{"compound": "YGa₂Sn", "space_group": "P4/mmm, #123", "method": "ML-DFT (r2SCAN)", "imaginary dielectric function ε_2 (interband only) at 1.25 eV": 34}
{"compound": "Sc₃Pt₃ZnGe₂", "space_group": "P1, #1", "method": "ML-DFT (r2SCAN)", "imaginary dielectric function ε_2 (interband only) at 1.25 eV": 22}
{"compound": "V2Nb2Mo3", "space_group": "R-3m", "method": "ML-DFT (r2SCAN)", "imaginary dielectric function ε_2 (interband only) at 1.25 eV": 34}
{"compound": "La₄TaNiPd₃Rh", "space_group": "Amm2, #38", "method": "ML-DFT (r2SCAN)", "imaginary dielectric function ε_2 (interband only) at 1.25 eV": 27}